Estimates, from a fitted model

Columns: ML-estimated room-temperature resistivity [μΩ cm]; ML-estimated melting point [K]
FePdO2, 11.2 1685
LiFeSi, 290 1281
LaAl0.6Ni1.4B2C, 36.7 1848
Sm0.98Tb0.02Bi, 44.3 2088
Rh0.57W0.43, 44.1 2223
NdZn4Ge2Au, 48.0 1144
Ru2PrP2, 99 1949
ReAs, 104 1793
InCo2La2, 156 1107
Cu0.04Pd0.95Al0.05Te2, 55 986
EuRh2Zn10, 36.0 1220
LaCoAl3, 67 1383
GaPt3Nd, 46.2 1727
Zr3SiC2, 36.2 2744
Pd7Co3MnTi3, 41.3 1514
Sc5Ge3, 129 2257
Ce0.95Pr0.05S, 189 2609
Nd0.92Y0.08B6, 17.5 2857
Mo2N3, 73 1938
AuInLu, 45.7 1438
CeNi0.8Pd0.4Bi1.6, 168 1273
HoNiAs2, 88 1584
Nb0.9319Hf0.0491B2, 13.8 3332
Zr2SbS, 78 2044